Estimated by a model fitted to DFT

surrogate HSE06 gives one Al atom in place of a host Hf atom and a vacancy left by a missing Hf atom side by side in monoclinic HfO2 in P21/c (remark: shallow levels aren't counted) a -3/-5 level, VBM-referenced of 2.46 eV.